ML-r2SCAN+rVV10 with HSE06 band edges predicts that the MnO2(100)/Cu2ZnGeSe4(101) heterojunction has a valence-band offset (MnO2 minus Cu2ZnGeSe4) of -1.16 eV.

ML-r2SCAN+rVV10 with HSE06 band edges predicts that the InTaO4(010)/Si(110) heterojunction, fit 2 has a valence-band offset (InTaO4 minus Si) of -3.58 eV.

ML-r2SCAN+rVV10 with HSE06 band edges predicts that the InSb(111)A/InP(110) heterojunction has a valence-band offset (InSb minus InP) of 0.86 eV.

ML-r2SCAN+rVV10 with HSE06 band edges predicts that the BeSe(110)/RbH(100) heterojunction, fit 2 has a valence-band offset (BeSe minus RbH) of -2.04 eV.

ML-r2SCAN+rVV10 with HSE06 band edges gives the AlP(110)/BiAlO3(11-20) heterojunction a valence-band offset (AlP minus BiAlO3) of 1.98 eV.

ML-r2SCAN+rVV10 with HSE06 band edges gives the Ba3MgNb2O9(11-20)/La2Zr2O7(110) heterojunction, fit 2 a valence-band offset (Ba3MgNb2O9 minus La2Zr2O7) of -0.16 eV.

ML-r2SCAN+rVV10 with HSE06 band edges gives Pna21 ZnCl2(010) on I-42d MgSiAs2(100) a valence-band offset (ZnCl2 minus MgSiAs2) of -3.10 eV.

ML-r2SCAN+rVV10 with HSE06 band edges gives the TiCoSb(110)/Cu2CdGeTe4(001) heterojunction a valence-band offset (TiCoSb minus Cu2CdGeTe4) of -0.32 eV.